CdTe/InxAl1−xSb (x = 0.8125) heterojunction, coherently strained to (110)-oriented CdS0.1875Te0.8125 by ML-HSE06 + spin-orbit coupling (remark: this method failed a lab check) => barrier height for holes going from CdTe to In0.8125Al0.1875Sb -0.65 eV
InxGa1−xSb (x = 0.375)/InAs heterojunction, coherently strained to (001)-oriented InAs by ML-HSE06 + spin-orbit coupling (remark: this method failed a lab check) => barrier height for holes going from In0.375Ga0.625Sb to InAs 0.75 eV
GaAs0.875Sb0.125/AlAs0.25Sb0.75 on In0.75Al0.25As(001) by ML-HSE06 + spin-orbit coupling (remark: this method failed a lab check) => barrier height for holes going from GaAs0.875Sb0.125 to AlAs0.25Sb0.75 0.21 eV
In0.3125Ga0.6875As0.3125Sb0.6875/Cd0.375Mg0.625S0.0625Se0.9375 heterojunction, coherently strained to (001)-oriented GaSb by ML-HSE06 + spin-orbit coupling (remark: this method failed a lab check) => barrier height for holes going from In0.3125Ga0.6875As0.3125Sb0.6875 to Cd0.375Mg0.625S0.0625Se0.9375 1.82 eV
In0.125Al0.3125Ga0.5625As0.375P0.625/In0.4375Al0.3125Ga0.25P on Ge(110) by ML-HSE06 + spin-orbit coupling (remark: this method failed a lab check) => barrier height for holes going from In0.125Al0.3125Ga0.5625As0.375P0.625 to In0.4375Al0.3125Ga0.25P 0.25 eV
AlxGa1−xAs (x = 0.4375)/Zn0.625Cd0.375S0.375Se0.625 heterojunction, coherently strained to (001)-oriented GaAs by ML-HSE06 + spin-orbit coupling (remark: this method failed a lab check) => barrier height for holes going from Al0.4375Ga0.5625As to Zn0.625Cd0.375S0.375Se0.625 0.83 eV
In0.4375Ga0.5625As0.0625P0.9375/Ge1−xSnx (x = 0.03125) heterojunction, coherently strained to (001)-oriented GaSb by ML-HSE06 + spin-orbit coupling (remark: this method failed a lab check) => barrier height for holes going from In0.4375Ga0.5625As0.0625P0.9375 to Ge0.96875Sn0.03125 -0.73 eV
AlAs1−xPx (x = 0.75)/In0.125Al0.875As0.6875P0.3125 heterojunction, coherently strained to (110)-oriented GaAs by ML-HSE06 + spin-orbit coupling (remark: this method failed a lab check) => barrier height for holes going from AlAs0.25P0.75 to In0.125Al0.875As0.6875P0.3125 -0.22 eV
In0.25Ga0.75As0.125Sb0.875/AlAs1−xSbx (x = 0.9375) heterojunction, coherently strained to (001)-oriented GaSb by ML-HSE06 + spin-orbit coupling (remark: this method failed a lab check) => barrier height for holes going from In0.25Ga0.75As0.125Sb0.875 to AlAs0.0625Sb0.9375 0.48 eV
In0.1875Al0.1875Ga0.625Sb/In0.3125Al0.6875As0.875Sb0.125 on GaSb(001) by ML-HSE06 + spin-orbit coupling (remark: this method failed a lab check) => barrier height for holes going from In0.1875Al0.1875Ga0.625Sb to In0.3125Al0.6875As0.875Sb0.125 0.59 eV
In0.125Ga0.875As0.6875P0.3125/InxAl1−xAs (x = 0.1875) heterojunction, coherently strained to (001)-oriented GaAs by ML-HSE06 + spin-orbit coupling (remark: this method failed a lab check) => barrier height for holes going from In0.125Ga0.875As0.6875P0.3125 to In0.1875Al0.8125As 0.27 eV
Al0.625Ga0.375As/Al0.5Ga0.5As on GaAs(001) by ML-HSE06 + spin-orbit coupling (remark: this method failed a lab check) => barrier height for holes going from Al0.625Ga0.375As to Al0.5Ga0.5As -0.07 eV
AlAs0.625P0.375/Al0.5Ga0.5As0.75P0.25 on InP(110) by ML-HSE06 + spin-orbit coupling (remark: this method failed a lab check) => barrier height for holes going from AlAs0.625P0.375 to Al0.5Ga0.5As0.75P0.25 -0.31 eV
In0.25Al0.125Ga0.625As/Al0.5Ga0.5As0.1875P0.8125 heterojunction, coherently strained to (001)-oriented GaAs by ML-HSE06 + spin-orbit coupling (remark: this method failed a lab check) => barrier height for holes going from In0.25Al0.125Ga0.625As to Al0.5Ga0.5As0.1875P0.8125 0.56 eV
Si1−xGex (x = 0.90625)/Si1−xGex (x = 0.125) heterojunction, coherently strained to (110)-oriented GaAs by ML-HSE06 + spin-orbit coupling (remark: this method failed a lab check) => barrier height for holes going from Si0.09375Ge0.90625 to Si0.875Ge0.125 0.46 eV
GaAs0.75P0.25/AlAs0.0625P0.9375 on GaAs(001) by ML-HSE06 + spin-orbit coupling (remark: this method failed a lab check) => barrier height for holes going from GaAs0.75P0.25 to AlAs0.0625P0.9375 0.81 eV
ZnS1−xTex (x = 0.6875)/Ge heterojunction, coherently strained to (110)-oriented Ge0.9Sn0.1 by ML-HSE06 + spin-orbit coupling (remark: this method failed a lab check) => barrier height for holes going from ZnS0.3125Te0.6875 to Ge -0.84 eV
GaAs1−xSbx (x = 0.5625)/In0.8125Al0.1875As0.0625P0.9375 heterojunction, coherently strained to (001)-oriented GaAs by ML-HSE06 + spin-orbit coupling (remark: this method failed a lab check) => barrier height for holes going from GaAs0.4375Sb0.5625 to In0.8125Al0.1875As0.0625P0.9375 1.12 eV
In0.75Ga0.25As0.75Sb0.25/GaAs0.625Sb0.375 on In0.625Ga0.375As(001) by ML-HSE06 + spin-orbit coupling (remark: this method failed a lab check) => barrier height for holes going from In0.75Ga0.25As0.75Sb0.25 to GaAs0.625Sb0.375 0.00 eV
In0.625Ga0.375P0.625Sb0.375/GaAs1−xSbx (x = 0.6875) heterojunction, coherently strained to (001)-oriented In0.25Al0.75As by ML-HSE06 + spin-orbit coupling (remark: this method failed a lab check) => barrier height for holes going from In0.625Ga0.375P0.625Sb0.375 to GaAs0.3125Sb0.6875 -0.31 eV
Si1−xSnx (x = 0.40625)/Si heterojunction, coherently strained to (001)-oriented Si by ML-HSE06 + spin-orbit coupling (remark: this method failed a lab check) => barrier height for holes going from Si0.59375Sn0.40625 to Si 0.89 eV
InxAl1−xP (x = 0.3125)/In0.375Al0.625As0.5625Sb0.4375 heterojunction, coherently strained to (110)-oriented InAs by ML-HSE06 + spin-orbit coupling (remark: this method failed a lab check) => barrier height for holes going from In0.3125Al0.6875P to In0.375Al0.625As0.5625Sb0.4375 -0.47 eV
GaSb/In0.25Al0.75As0.625Sb0.375 heterojunction, coherently strained to (110)-oriented GaSb by ML-HSE06 + spin-orbit coupling (remark: this method failed a lab check) => barrier height for holes going from GaSb to In0.25Al0.75As0.625Sb0.375 0.56 eV
InAs0.125P0.4375Sb0.4375/Cd0.375Mg0.625Se on Al0.4375Ga0.5625Sb(001) by ML-HSE06 + spin-orbit coupling (remark: this method failed a lab check) => barrier height for holes going from InAs0.125P0.4375Sb0.4375 to Cd0.375Mg0.625Se 1.52 eV
InxGa1−xP (x = 0.5)/InxGa1−xP (x = 0.3125) heterojunction, coherently strained to (001)-oriented AlP0.875Sb0.125 by ML-HSE06 + spin-orbit coupling (remark: this method failed a lab check) => barrier height for holes going from In0.5Ga0.5P to In0.3125Ga0.6875P 0.05 eV
GaAs1−xPx (x = 0.125)/InxGa1−xP (x = 0.4375) heterojunction, coherently strained to (001)-oriented GaAs by ML-HSE06 + spin-orbit coupling (remark: this method failed a lab check) => barrier height for holes going from GaAs0.875P0.125 to In0.4375Ga0.5625P 0.42 eV
InAs/InxGa1−xP (x = 0.875) heterojunction, coherently strained to (110)-oriented Zn0.0625Cd0.9375Se by ML-HSE06 + spin-orbit coupling (remark: this method failed a lab check) => barrier height for holes going from InAs to In0.875Ga0.125P 0.28 eV
In0.125Ga0.875Sb/InAs0.125P0.875 on In0.75Al0.25As(001) by ML-HSE06 + spin-orbit coupling (remark: this method failed a lab check) => barrier height for holes going from In0.125Ga0.875Sb to InAs0.125P0.875 1.09 eV
In0.5625Ga0.4375As/In0.5625Al0.4375P on GaAs(001) by ML-HSE06 + spin-orbit coupling (remark: this method failed a lab check) => barrier height for holes going from In0.5625Ga0.4375As to In0.5625Al0.4375P 0.89 eV
HgxCd1−xTe (x = 0.6875)/Hg0.25Cd0.75S0.0625Te0.9375 heterojunction, coherently strained to (110)-oriented CdTe by ML-HSE06 + spin-orbit coupling (remark: this method failed a lab check) => barrier height for holes going from Hg0.6875Cd0.3125Te to Hg0.25Cd0.75S0.0625Te0.9375 0.22 eV
InxGa1−xAs (x = 0.75)/In0.125Ga0.875As0.5Sb0.5 heterojunction, coherently strained to (001)-oriented InAs by ML-HSE06 + spin-orbit coupling (remark: this method failed a lab check) => barrier height for holes going from In0.75Ga0.25As to In0.125Ga0.875As0.5Sb0.5 -0.35 eV
In0.3125Ga0.6875P/Al0.3125Ga0.6875As0.6875Sb0.3125 on Ge(110) by ML-HSE06 + spin-orbit coupling (remark: this method failed a lab check) => barrier height for holes going from In0.3125Ga0.6875P to Al0.3125Ga0.6875As0.6875Sb0.3125 -0.79 eV